Estimates, from a fitted model

# ML-estimated Young's modulus [GPa]; ML-estimated volume modulus [GPa]; ML-estimated thermal conductivity [W/(m K)]
Y0.01Cd2.99Sb2 = 34, 44.7, 0.92
Hf2GeC = 250, 190, 26.7
Hf1.37Ni2Sn1.63 = 180, 144, 12.4
orthorhombic Tb2SiSO4 (Pbcm) = 160, 124, 2.38
Zr7Ta3C7N3 = 450, 252, 25.4
Hf0.2Nd0.8 = 50, 39.3, 10.2
GaFe4SiC = 220, 181, 7.0
Co3Ge5 = 180, 144, 18.2
NdNiGa3 = 130, 93, 20.9
Er2CrC3 = 230, 160, 8.4
orthorhombic ZrZnO3 (Pnma) = 210, 176, 3.75
Ti0.44Ta0.48Zr0.008V0.072C = 513, 286, 21.2
Rh0.4Co0.6 = 250, 213, 93
monoclinic BAl4N4H2 (C2/c) = 160, 104, 8.4
Ti6InSnN4 = 260, 181, 6.9
Ge2Se3 = 31, 21.0, 2.05
Hf3Si0.5Ge0.5C2 = 300, 188, 22.0
H2Sn2Ge4O11 = 71, 48.7, 2.20
Ce3Cr2N5 = 240, 176, 4.87
Ti0.65Ta0.11V0.24S0.25C0.75 = 360, 215, 14.3
Ge9NTi2V8 = 270, 163, 3.30
Zr0.7Nb0.3C = 450, 238, 26.0
HfTe7V2 = 41, 34.7, 2.95
Ti0.2Hf0.8C = 440, 237, 32.2